Task: estimate the ML-DFT (r2SCAN) result for triclinic Al4O12Sc3Sm [No. 2] (at 300 K).
Answer: isotope-pure lattice thermal conductivity (LTC) 6.9 W m⁻¹ K⁻¹

Task: estimate the ML-DFT (r2SCAN) result for monoclinic Cu2S2Se2SiZn [No. 7] (temperature: 300).
Answer: r2SCAN-BTE orientationally averaged lattice thermal conductivity at 300 K in the isotopically pure limit 5.0 W m⁻¹ K⁻¹

Q: What does ML-r2SCAN+rVV10 give for triclinic S6Te2V [No. 2] (at 300 K)?
A: The isotope-pure lattice thermal conductivity (LTC) is 1.60 W m⁻¹ K⁻¹.

Q: What does ML-DFT (r2SCAN) give for rhombohedral F5Rb2Y [No. 167] (at 300 K)?
A: The isotope-pure lattice thermal conductivity (LTC) is 0.91 W m⁻¹ K⁻¹.

Q: What does ML-DFT (r2SCAN) give for triclinic Al11NO15 [No. 1] (at 300 K)?
A: The isotope-pure lattice thermal conductivity (LTC) is 29.3 W m⁻¹ K⁻¹.

Task: estimate the ML-DFT (r2SCAN) result for orthorhombic Co2MgS2Se2Sn [No. 42] (at 300 K).
Answer: isotope-pure lattice thermal conductivity (LTC) 3.23 W m⁻¹ K⁻¹

Task: estimate the ML-DFT (r2SCAN) result for monoclinic ErI3O9 [No. 14] (at 300 K).
Answer: isotope-pure lattice thermal conductivity (LTC) 1.45 W m⁻¹ K⁻¹

Q: What does ML-DFT (r2SCAN) give for monoclinic KO4STl [No. 5] (temperature: 300)?
A: The r2SCAN-BTE orientationally averaged lattice thermal conductivity at 300 K in the isotopically pure limit is 0.55 W m⁻¹ K⁻¹.

Task: estimate the ML-r2SCAN+D4 result for tetragonal Cd3Mg4O8Zn [No. 115].
Answer: r2SCAN-BTE orientationally averaged lattice thermal conductivity at 300 K in the isotopically pure limit 15.4 W m⁻¹ K⁻¹

Task: estimate the ML-DFT (r2SCAN) result for KSr3Si2P5 [Pm].
Answer: r2SCAN-BTE orientationally averaged lattice thermal conductivity at 300 K in the isotopically pure limit 1.81 W m⁻¹ K⁻¹

Q: What does ML-DFT (r2SCAN) give for BaZn2NiS3O6 [C2/c]?
A: The r2SCAN-BTE orientationally averaged lattice thermal conductivity at 300 K in the isotopically pure limit is 1.30 W m⁻¹ K⁻¹.

Task: estimate the ML-r2SCAN+rVV10 result for monoclinic Cu3GaLa2Se6 [No. 5].
Answer: r2SCAN-BTE orientationally averaged lattice thermal conductivity at 300 K in the isotopically pure limit 0.94 W m⁻¹ K⁻¹